Surrogate-model predictions

Q: What does ML-estimated HSE06 give for As on In's site next to Sn on In's site in bixbyite In2O3?
A: The binding energy of the neutral pair is 0.08 eV.

Task: estimate the surrogate HSE06 result for a nearest-neighbor pair of Y at an In site and Sn in place of one Ga atom in CuAu-type InGaAs2 (an ordered alloy).
Answer: binding energy (positive if they attract) (Fermi level at the conduction band's bottom) -0.03 eV

Q: What does ML-HSE06 give for the La_Al-Fe_i pair in corundum (Al2O3)?
A: The binding energy (positive if they attract) (Fermi level at the valence band's top) is -0.65 eV.

Q: What does estimated HSE06 give for the Li interstitial directly beside the F interstitial in zinc-blende SiGe [F-43m] (an ordered alloy)?
A: The binding energy with pair and constituents neutral is 1.69 eV.

Task: estimate the surrogate HSE06 result for a nearest-neighbor pair of tungsten replacing a gallium atom and substitutional phosphorus on the gallium sublattice in monoclinic Ga2O3.
Answer: binding energy (positive if they attract) (P_Ga(+2) + W_Ga(0) → P_Ga–W_Ga(+2)) 0.12 eV

Q: What does estimated HSE06 give for Si on the Ga sublattice next to Mo on the Ga sublattice in wurtzite GaN?
A: The binding energy for all-neutral constituents is 0.17 eV.

Q: What does ML-predicted HSE06 give for a complex of a La atom occupying a Ga site and Si substituting for Ga in zinc-blende GaAs?
A: The binding energy (positive if they attract) (Fermi level at the valence band's top) is 0.13 eV.

Q: What does ML-HSE06 give for a complex of phosphorus replacing a lanthanum atom and silicon on the aluminum site in rhombohedral LaAlO3?
A: The reaction energy gain for P_La(+2) + Si_Al(+1) → P_La–Si_Al(+3) is 0.12 eV.

Task: estimate the estimated HSE06 result for K on Sn's site next to Ta on Sn's site in α-SnO [P4/nmm].
Answer: complex binding energy for total charge 0 0.29 eV

Q: What does ML-HSE06 give for the first-neighbour pair formed by a single P atom replacing Zn and Lu at a site normally held by Zn in InGaZnO4 [P2/m] (an ordered alloy)?
A: The binding energy when E_F lies at the valence band's top is -0.68 eV.

Q: What does estimated HSE06 give for the B_Ge-Cl_O complex in rutile GeO2?
A: The association energy for B_Ge(-1) + Cl_O(+1) → B_Ge–Cl_O(0) is 1.49 eV.

Q: What does estimated HSE06 give for a complex of molybdenum at an aluminum site and an O_i interstitial in zinc-blende AlAs?
A: The binding energy (positive if they attract) (between neutral defects) is 0.27 eV.

Task: estimate the estimated HSE06 result for a Hf_O substitution next to titanium on the hafnium site in monoclinic HfO2.
Answer: pair binding energy at total charge -1 1.46 eV

Q: What does ML-estimated HSE06 give for Y on Ti's site next to interstitial Cr in anatase TiO2?
A: The binding energy at E_F = mid-gap is 0.39 eV.

Task: estimate the surrogate HSE06 result for Ge replacing a Mo atom paired with a missing S atom in bulk 2H-MoS2.
Answer: binding energy of the pair in charge state 0 0.67 eV

Task: estimate the ML-HSE06 result for a single Fe atom replacing Al in the first coordination shell of an interstitial Cl atom in w-AlN.
Answer: binding energy evaluated at mid-gap 0.87 eV